At the ML-r2SCAN+U level, SrCoNbO5 (strontium cobalt niobium oxide) (space group C2/c, no. 15) shows an electron effective mass of 10.2 m_e.
According to ML-DFT-r2SCAN, Ba3SrTa2O9 (barium strontium tantalum oxide) (space group P-3m1, no. 164) has an electron effective mass of 0.91 m_e.
At the ML-r2SCAN+U+rVV10 level, CsPb2VBr8 (cesium lead vanadium bromide) (space group P-1, no. 2) shows an electron effective mass of 16.8 m_e.
At the ML-DFT-r2SCAN level, Ce3PtY5O14 (cerium platinum yttrium oxide) (space group P321, no. 150) shows an electron effective mass of 42 m_e.
At the ML-DFT-r2SCAN level, K5ClF4 (space group I4/m, no. 87) shows an electron effective mass of 0.53 m_e.
According to ML-DFT-r2SCAN, Na2RuNbO6 (sodium ruthenium niobium oxide) (space group I2_12_12_1, no. 24) has an electron effective mass of 1.11 m_e.
According to ML-r2SCAN+U, RbNa2Al3Ni6O18 (space group P3, no. 143) has an electron effective mass of 5.4 m_e.
According to ML-DFT-r2SCAN, AlRhO3 (aluminum rhodium oxide) (space group P6_3/mmc, no. 194) has an electron effective mass of 1.41 m_e.
According to ML-DFT-r2SCAN, In3O2Br5 (space group Pnma, no. 62) has an electron effective mass of 0.30 m_e.
At the ML-r2SCAN+rVV10 level, Li2TcCl6 (lithium technetium chloride) (space group R-3, no. 148) shows an electron effective mass of 6.2 m_e.
According to ML-r2SCAN+rVV10, S7H6FNO4 (space group C2/c) has an electron effective mass of 4.1 m_e.
According to ML-r2SCAN+U, SrZnMn(PO4)2 (space group P-1) has an electron effective mass of 0.50 m_e.
According to ML-HSE06 with spin-orbit coupling where it matters, Cd3PI2Cl (space group Pm, no. 6) has an electron effective mass of 0.225 m_e.
According to ML-DFT-r2SCAN, strontium hexafluorogermanate (space group Fm-3m, no. 225) has an electron effective mass of 0.68 m_e.
According to ML-DFT-r2SCAN, Na3Y3(GaO3)4 (space group P6_3mc, no. 186) has an electron effective mass of 0.44 m_e.
According to ML-r2SCAN+rVV10, Ba4HfZr3C2O15 (space group R-3m, no. 166) has an electron effective mass of 1.22 m_e.